Estimates, from a fitted model

Columns: ML-estimated bulk modulus [GPa]; ML-estimated shear modulus [GPa]; ML-estimated Debye temperature θ_D [K]; ML-estimated hardness [HV]; ML-estimated formation enthalpy per atom [eV/atom]
Fm-3m CaSnCl6 = 16.3, 8.6, 187, 90, -1.7
In0.6Ga0.4P = 76, 40.2, 343, 611, -0.42
CoCuRePd = 222, 81, 330, 370, 0.02
KCaZn2F7 = 60, 27.5, 370, 230, -3.2
Cs2Hg3H2I8S = 12.4, 5.5, 90.3, 53, -0.64
SrSi7P10 = 56, 34.8, 416, 709, -0.38
I2O3 = 29.0, 17.4, 205, 300, -0.36
CeYO3 = 141, 63, 421, 800, -3.9